Rough figures, taken from calculations and perturbed at random

Formula & Space group & System & Method & Remark & Result \\
\hline
anatase TiO$_2$ & I4$_1$/amd & diffusion of interstitial Cl, singly positive & approximate r²SCAN & - & migration barrier in the (0 0 1) plane 1.35 eV \\
ordered ferroelectric HfZrO$_4$ & Pc & diffusion of interstitial In, triply positive & approximate r²SCAN & r2SCAN's barrier changed by +0.40 eV from the smaller supercell to the larger, so it may not be converged in the cell's size & migration energy barrier along the [1 0 0] direction 2.59 eV \\
bixbyite Sc$_2$O$_3$ & Ia-3 & diffusion of interstitial Br, singly positive & approximate r²SCAN & - & 3D migration barrier 1.77 eV \\
hexagonal La$_2$O$_3$ & P-3m1 & diffusion of interstitial Zr, net charge +4 & approximate HSE06 & - & migration barrier in the (0 0 1) plane 1.22 eV \\
monoclinic HfO$_2$ & P2$_1$/c & diffusion of interstitial C, net charge +4 & approximate r²SCAN & - & migration energy barrier along the [0 0 1] direction 1.14 eV \\
monoclinic ZrO$_2$ & P2$_1$/c & diffusion of interstitial Ru, net charge +4, unpaired electrons: 2 & approximate r²SCAN & - & migration energy barrier along the [1 0 1] direction 2.61 eV \\
diamond-cubic Ge & Fd-3m & diffusion of interstitial Zr, doubly positive, unpaired electrons: 2 & approximate HSE06 & - & 3D migration barrier 1.53 eV \\
bulk 2H-WSe$_2$ & P6$_3$/mmc & diffusion of interstitial B, singly negative & approximate HSE06 & - & migration barrier in the (0 0 1) plane 1.66 eV \\